# Machine-learning estimates for known or invented materials (not calculations)

## LaOS (space group Cmce)
ML-r²SCAN results
remark: without LO-TO splitting
highest optical phonon frequency at Γ: 564 cm^-1

## GaTiSbO6 (space group P42nm)
ML-r²SCAN results
remark: without LO-TO splitting
highest optical phonon frequency at Γ: 802 cm^-1

## keithconnite (Pd$_{20}$Te$_{7}$)
ML-r²SCAN results
remark: without LO-TO splitting
highest optical phonon frequency at Γ: 188 cm^-1

## BaNiO6Rh (space group P1, triclinic)
ML-r²SCAN+U results
remark: without LO-TO splitting
highest optical phonon frequency at Γ: 733 cm^-1

## orthorhombic BaSrGaCoO$_{5}$ (space group #63)
ML-r²SCAN+U results
remark: without LO-TO splitting
highest optical phonon frequency at Γ: 760 cm^-1

## tetragonal SrMgPF (space group #129)
ML-r²SCAN results
remark: without LO-TO splitting
highest optical phonon frequency at Γ: 377 cm^-1

## cubic CeSn$_{4}$P$_{12}$ (space group #204)
ML-r²SCAN results
remark: without LO-TO splitting
highest optical phonon frequency at Γ: 386 cm^-1

## triclinic BaAgIrF$_{6}$ (space group #1)
ML-r²SCAN results
remark: without LO-TO splitting
highest optical phonon frequency at Γ: 548 cm^-1